Estimates, from a fitted model

compound | ML-estimated low-frequency dielectric constant
SrCuAs2O7 8.4
Ca2CuMoO6 20.4
Na3SbB0.0118La0.0472O4.089 9.5
Sr9Y2TiB6O23 11.7
Ti2S5 20.4
Li4Zr2PbF16 11.1
Ca3Ta2O8 (I41/a) 17.5
Ta0.28Nb0.72AgO3 288
Zn4EuIn3O10 13.7
CeScSbO6 19.2
BeSb 19.6
KTa0.34Nb0.66O3 430
DyVGeIrO8 10.8
YVZnTe5 18.4
NaSm2HO3 (Immm) 19.4
IF (Cmc21) 5.8